Estimates for ideal, clean interfaces

With surrogate r²SCAN+rVV10, we obtain for a film of monoclinic MoO2 (010) on Cr (111) a work of separation of 2.85 J/m².